Compound, Symmetry, Functional, Formation enthalpy [eV per atom]
La10Sb3Te9S3, "P2_1/m, no. 11", ML-r²SCAN+rVV10, -1.89